# Learned estimates of DFT results for real and hypothetical materials

According to ML-r2SCAN meta-GGA, CaSrRa₂Ba₂P₄(0001) (P-3m1) (from the bulk band edges) has an ionization potential (IP) of 2.08 eV.